Neural-network predictions for possibly hypothetical materials (not first-principles results)

NiRu–a-HfSiO4 interface / ML-DFT-r2SCAN (remark: a learned potential made the glass) / unrelaxed work of separation: 1.0 J/m²
hafnium vanadium sodium oxide (HfVNaO4) [Imma, No. 74], (110) face / ML-DFT-r2SCAN / ionization potential (IP): 3.2 eV
titanium cadmium carbide (Ti5Cd4C3) [R-3m, No. 166], (01-12) face / ML-DFT-r2SCAN / γ_surf: 1.6 J/m²
Si [Fd-3m, No. 227], substitutional Al dopant, in the growth that favours it most / ML-r2SCAN with HSE06 band edges (remark: further charges may be stable) / defect formation energy E^f for a mid-gap Fermi level: 0.8 eV
(100) CuInPSe3 surface [Pmn21, No. 31] / ML-r2SCAN+rVV10 / ionization potential (IP): 5.2 eV
Si0.65K0.31Y0.04OxNy glass (N/(N+O) = 0.45) / ML-r2SCAN+rVV10 (remark: a learned potential made the glass) / mass density (ρ): 2.8 g/cm³
GaN with an a-Sr0.5Si0.5O1.07N0.46 overlayer / ML-r2SCAN with hybrid band edges (remark: a learned potential made the glass; this method failed a lab check) / conduction band offset (CBO, Sr0.5Si0.5O1.07N0.46 relative to GaN): 2.1 eV
(130) Sc4HfSiO4(AsO4)4 surface [I41/a, No. 88] / ML-DFT-r2SCAN / ionization potential (IP): 7.4 eV
Re(0001)/SnO(001) interface / ML-r2SCAN+rVV10 with HSE06 band edges / n-SBH: -0.2 eV
Ag3NbTe4 [Amm2], F on Te's site / ML-r2SCAN+rVV10 with HSE06 band edges (remark: further charges may be stable) / (0/+) CTL above the VBM: 0.7 eV
LiGa(CO3)2 [R-3, No. 148] / ML-DFT-HSE06 / predicted electronic band gap: 6.3 eV
fcc Pt, dilute solid solution of rhodium / ML-DFT-r2SCAN / solution energy relative to the elemental solute: -0.2 eV
IrO2 on O-terminated diamond(001) / ML-r2SCAN with HSE06 band edges (remark: this method failed a lab check) / n-SBH: 3.1 eV
Ni3Sn4/AlSb(110) metal-semiconductor junction / ML-DFT-r2SCAN / interfacial energy: 0.7 J/m²
SrTe3O8 [C2/c] / ML-DFT-r2SCAN / clamped-ion dielectric permittivity ε(∞): 4.2
Ta4V2BiAs3P2 [Pm, No. 6] / ML-DFT-r2SCAN / bulk modulus B0: 153 GPa
Pr(ClO4)3 [P63/m], (10-10) surface, from the bulk band edges / ML-DFT-r2SCAN (remark: 4f levels left out) / ionization potential (IP): 9.5 eV
ScVNi6 intermetallic [Pmm2, No. 25] / ML-DFT-r2SCAN / bulk modulus B0: 194 GPa
CrGa3Fe2Pt12Au6 [Cmm2, No. 35] / ML-DFT-r2SCAN / formation energy per atom: -0.3 eV atom⁻¹
TiPtN4O14 [P-1] / ML-r2SCAN+rVV10 / mh: 12 mₑ
Fm-3m RbH(100) on Fd-3m ZnGa2O4(100) / ML-r2SCAN+rVV10 with HSE06 band edges / valence band offset (RbH relative to ZnGa2O4): 2.2 eV
In(101)/Pd-terminated PdCoO2(0001) interface / ML-r2SCAN+rVV10 (remark: this method failed a lab check) / ideal work of separation (W_sep): 3.7 J/m²
silver aluminum sulfide (AgAlS2) [Pna21, No. 33], (011) face / ML-r2SCAN+rVV10 / γ_surf: 0.7 J/m²
Sr3La3In4Au4 intermetallic [C2/m, No. 12] / ML-DFT-r2SCAN / predicted electronic band gap: 0.0 eV
Sc3Co4Ga4 [Immm] / ML-DFT-r2SCAN (remark: without LO-TO splitting) / highest optical phonon frequency at Γ: 282 1/cm
CaCe2Zn2Pt3Au4 [Cmmm, No. 65] / ML-DFT-r2SCAN / room-temperature resistivity: 34 micro-ohm cm
CoNi3Be5 intermetallic [I4mm, No. 107] / ML-DFT-r2SCAN / room-temperature resistivity: 8 micro-ohm cm
Ge31S23Sb25Se21 glass / ML-r2SCAN+rVV10 (remark: a learned potential made the glass) / mass density (ρ): 4.7 g/cm³
(100) NaLi4AgP2S8 surface [I-4, No. 82] / ML-r2SCAN+rVV10 / ionization potential (IP): 6.0 eV
lanthanum gallium zirconium oxide (LaGaZrO5) [C2/c, No. 15] / ML-DFT-r2SCAN / low-frequency dielectric constant: 25
crystalline W3Pt–a-Al2O3 interface / ML-DFT-r2SCAN (remark: a learned potential made the glass; this method failed a lab check) / effective metal work function: 4.6 eV
Ge0.47Al0.33Mg0.2O1.635 glass / ML-DFT-HSE06 (remark: a learned potential made the glass) / predicted E_gap (incl. tail states): 4.7 eV